Properties predicted by machine learning for materials that may not exist

Calculations on amorphous La–Zr–Si–O (22.2 at.% La, 9.6 at.% Zr, 5.2 at.% Si and 63 at.% O) with ML-r2SCAN (remark: a learned potential made the glass) yield a static dielectric constant ε0 of 22.3.
With ML-r2SCAN, we obtain for amorphous Si88Zr12 oxynitride with 52% N (remark: a learned potential made the glass) a static dielectric constant ε0 of 8.0.
Calculations on amorphous La–W–Al–O (21.5 at.% La, 9.9 at.% W, 2.7 at.% Al and 65.9 at.% O) with ML-r2SCAN (remark: a learned potential made the glass) yield a static dielectric constant ε0 of 19.2.
Calculations on amorphous Ge30Sn17Se27Te26 with ML-r2SCAN (remark: a learned potential made the glass) yield a static dielectric constant ε0 of 32.6.
With ML-r2SCAN, we obtain for amorphous Mg–Te–O (31.6 at.% Mg, 12.3 at.% Te and 56.1 at.% O) (remark: a learned potential made the glass) a static dielectric constant ε0 of 12.5.
Calculations on amorphous Si–Ba–O–N (28.6 at.% Si, 10.6 at.% Ba, 46.8 at.% O and 14 at.% N) with ML-r2SCAN (remark: a learned potential made the glass) yield a static dielectric constant ε0 of 8.7.
With ML-r2SCAN, we obtain for amorphous Al–Mg–B–O (19.2 at.% Al, 13.2 at.% Mg, 10.2 at.% B and 57.4 at.% O) (remark: a learned potential made the glass) a static dielectric constant ε0 of 7.6.
Calculations on amorphous Al–La–O (34 at.% Al, 6 at.% La and 60 at.% O) with ML-r2SCAN (remark: a learned potential made the glass) yield a static dielectric constant ε0 of 11.1.
Calculations on amorphous Hf49Ta28W23 oxide with ML-r2SCAN (remark: a learned potential made the glass) yield a static dielectric constant ε0 of 15.4.
Calculations on amorphous Zr58Ba42 oxide with ML-r2SCAN (remark: a learned potential made the glass) yield a static dielectric constant ε0 of 18.0.
Calculations on amorphous GeAs (atomic ratio Ge:As = 58:42) with ML-r2SCAN (remark: a learned potential made the glass) yield a static dielectric constant ε0 of 21.6.
Calculations on amorphous Hf–Zr–Nb–O (22.9 at.% Hf, 5.9 at.% Zr, 3.9 at.% Nb and 67.3 at.% O) with ML-r2SCAN (remark: a learned potential made the glass) yield a static dielectric constant ε0 of 20.7.
With ML-r2SCAN, we obtain for amorphous Hf59Mo30Ta11 oxide (remark: a learned potential made the glass) a static dielectric constant ε0 of 16.7.
Calculations on amorphous In61Co39 oxide with ML-r2SCAN (remark: a learned potential made the glass) yield a static dielectric constant ε0 of 15.7.
With ML-r2SCAN, we obtain for amorphous GeAsTeSe (atomic ratio Ge:As:Te:Se = 5:4:9:82) (remark: a learned potential made the glass) a static dielectric constant ε0 of 10.5.
Calculations on amorphous Ta70Ir22Sc8 oxide with ML-r2SCAN (remark: a learned potential made the glass) yield a static dielectric constant ε0 of 18.0.
With ML-r2SCAN, we obtain for amorphous Y–La–O (31.6 at.% Y, 8.4 at.% La and 60 at.% O) (remark: a learned potential made the glass) a static dielectric constant ε0 of 19.7.
With ML-r2SCAN, we obtain for amorphous In–Te–Zn–O (19 at.% In, 11.5 at.% Te, 9.1 at.% Zn and 60.5 at.% O) (remark: a learned potential made the glass) a static dielectric constant ε0 of 16.3.
With ML-r2SCAN, we obtain for amorphous Si–Al–Sr–O–N (29.3 at.% Si, 8.5 at.% Al, 2.8 at.% Sr, 29.7 at.% O and 29.7 at.% N) (remark: a learned potential made the glass) a static dielectric constant ε0 of 7.8.
Calculations on amorphous Ca–W–Ta–O (14.6 at.% Ca, 11.3 at.% W, 7.3 at.% Ta and 66.8 at.% O) with ML-r2SCAN (remark: a learned potential made the glass) yield a static dielectric constant ε0 of 12.4.
With ML-r2SCAN, we obtain for amorphous Si93Sc7 oxide (remark: a learned potential made the glass) a static dielectric constant ε0 of 4.18.
Calculations on amorphous Al–Zr–O (28.1 at.% Al, 9.9 at.% Zr and 62 at.% O) with ML-r2SCAN (remark: a learned potential made the glass) yield a static dielectric constant ε0 of 12.4.
Calculations on amorphous La33Ge27Si22Ta18 oxide with ML-r2SCAN (remark: a learned potential made the glass) yield a static dielectric constant ε0 of 13.5.
Calculations on amorphous La–Mg–O (24.6 at.% La, 19.3 at.% Mg and 56.1 at.% O) with ML-r2SCAN (remark: a learned potential made the glass) yield a static dielectric constant ε0 of 21.0.